Machine-learning estimates, not calculations

1. alpha-quartz SiO2 [P3221], Hf on Si's site next to Te on O's site: estimated HSE06 association energy (Fermi energy at the conduction band edge, positive if bound) 1.19 eV
2. diamond-cubic germanium, (Cᵢ + C_Ge) complex: ML-estimated HSE06 association energy (neutral pair from neutral constituents, positive if bound) 1.49 eV
3. C [Fd-3m], Be on C's site next to Sc on C's site: surrogate HSE06 association energy (Fermi energy at mid-gap, positive if bound) 2.76 eV
4. cuprite cuprous oxide, (Kᵢ + In_Cu) complex: ML-predicted HSE06 association energy ((In_Cu-Kᵢ) (q = +1) from In_Cu (q = 0) + Kᵢ (q = +1), positive if bound) 0.05 eV
5. wurtzite ZnO [P63mc], Ga on Zn's site next to Ge on Zn's site: ML-HSE06 association energy (Fermi energy at the conduction band edge, positive if bound) -0.02 eV
6. IGZO [P2/m, No. 10], (Mnᵢ + Ti_In) complex, ordered alloy phase: ML-predicted HSE06 association energy ((Ti_In-Mnᵢ) (q = +5) from Ti_In (q = +1) + Mnᵢ (q = +4), positive if bound) -1.04 eV
7. zinc telluride [F4̄3m, No. 216], (Hᵢ + Ge_Zn) complex: ML-estimated HSE06 association energy (neutral pair from neutral constituents, positive if bound) 1.48 eV
8. monoclinic zirconia, (Zn_Zr + Si_Zr) complex: ML-estimated HSE06 association energy ((Si_Zr-Zn_Zr) (q = +1) from Si_Zr (q = +1) + Zn_Zr (q = 0), positive if bound) 0.96 eV
9. 4H-SiC [P63mc], F on C's site next to Pt on Si's site: surrogate HSE06 association energy (Fermi energy at mid-gap, positive if bound) 3.01 eV
10. monoclinic hafnium oxide, (Liᵢ + Y_Hf) complex: ML-HSE06 association energy ((Y_Hf-Liᵢ) (q = +1) from Y_Hf (q = 0) + Liᵢ (q = +1), positive if bound) 0.13 eV
11. ordered Hf₀.₅Zr₀.₅O₂ [Pc, No. 7], (Be_Hf + Al_Hf) complex, ordered alloy phase: estimated HSE06 association energy (neutral pair from neutral constituents, positive if bound) 1.43 eV
12. w-aluminum nitride, (Fe_Al + As_N) complex: ML-HSE06 association energy (neutral pair from neutral constituents, positive if bound) 0.54 eV